Estimates from a network trained on simulations for possibly hypothetical materials (not calculations)

| crystal | symmetry | theory | elastic constant C44 [GPa] |
|---|---|---|---|
| TbNiGa2 | Cmcm | ML-DFT-r2SCAN | 64.5 |
| triclinic ordered Y₆Te₂.₅S₂.₅Pb | P1̄, triclinic | ML-DFT-r2SCAN | 56.5 |
| trigonal Fe2 Mn3 Rh1 Zr2 | P3m1, trigonal | ML-DFT-r2SCAN | 58.6 |
| La2YAl3Co12Ni6 | R-3m | ML-DFT-r2SCAN | 38.6 |
| rhombohedral Cd1 Cu2 Se2 | R3̄m, rhombohedral | ML-DFT-r2SCAN | 10.7 |
| trigonal Cd1 N2 Zr1 | P3m1, trigonal | ML-DFT-r2SCAN | 37.3 |
| Ba2ScPt4Al3 | P-4m2 | ML-DFT-r2SCAN | 29.3 |
| monoclinic C5 Ta2 Ti4 | C2/m, monoclinic | ML-DFT-r2SCAN | 170.4 |
| tetragonal Al1 Ga2 Sb3 | I4̄m2, tetragonal | ML-r2SCAN+rVV10 | 41.1 |
| monoclinic Mg3 O2 S1 | Cc, monoclinic | ML-r2SCAN+rVV10 and r2SCAN | 45.8 |
| Y3MgSi2 | Immm | ML-DFT-r2SCAN | 48.4 |
| AlZnGaAg | C2/m | ML-DFT-r2SCAN | 29.9 |
| monoclinic Er4 Sn1 Zn1 | P2, monoclinic | ML-DFT-r2SCAN | 37.6 |
| tetragonal Rh3 Sc1 Zr2 | P4/mmm, tetragonal | ML-DFT-r2SCAN | 38.4 |
| tetragonal Co1 Ge3 Pr1 | I4mm, tetragonal | ML-DFT-r2SCAN | 56.8 |
| Ba5(AsO4)2(TiO4)Ti | Pm | ML-DFT-r2SCAN | 34.0 |
| Zr6Nb7Zn16 | Fm-3m | ML-DFT-r2SCAN | 79.7 |
| tetragonal ordered Hf₀.₅Ti₁.₅Rh | P4mm, tetragonal | ML-DFT-r2SCAN | 87.5 |
| Th10Ga5Si2Pt5 | P-6m2 | ML-DFT-r2SCAN | 42.8 |
| Mn2In2RuPt2Rh | P4/nmm | ML-DFT-r2SCAN | 97.6 |
| monoclinic Cu4 In1 Si1 | C2/m, monoclinic | ML-DFT-r2SCAN | 50.8 |
| trigonal As2 Se6 Sn3 | P3̄, trigonal | ML-r2SCAN+rVV10 | 12.6 |
| tetragonal Co1 Fe1 Mn1 Si2 | I4̄m2, tetragonal | ML-DFT-r2SCAN | 112.4 |
| Na4AgSi2S7 | P1 | ML-DFT-r2SCAN | 11.9 |
| rhombohedral Ca3 Ni2 Pt7 | R3̄m, rhombohedral | ML-DFT-r2SCAN | 55.5 |
| orthorhombic Al2 Cu1 La6 Pt5 Zn4 | Fmm2, orthorhombic | ML-DFT-r2SCAN | 26.1 |
| cubic Ba1 Pt9 Sn6 Sr2 | Fm3̄m, cubic | ML-DFT-r2SCAN | 22.2 |
| tetragonal Ge2 Ir1 Nb1 Pt1 | I4̄m2, tetragonal | ML-DFT-r2SCAN | 59.7 |
| monoclinic Ir1 K1 La1 Lu1 O12 W2 | P2/c, monoclinic | ML-DFT-r2SCAN | 38.3 |
| Ba4TiAs4 | P-43n | ML-r2SCAN+rVV10 | 16.6 |
| K2Ga | I4/mcm | ML-DFT-r2SCAN | 3.0 |
| rhombohedral Ca1 Cu2 Mg6 Nb1 Sr6 | R3̄m, rhombohedral | ML-DFT-r2SCAN | 13.3 |